These calculated values have been blurred a little, so none is exact

At the approximate HSE06 level, a N_O substitution next to Sr substituting for Hf in polar orthorhombic HfO2 (remark: the host may rearrange around N_O–Sr_Hf(+3)) shows a transition level above valence band (+3/+2) of 1.46 eV.